Within ML-r2SCAN, a (131) slab of TmPdGa<sub>2</sub> [Cmcm] is found to have a work function of 4.03 eV.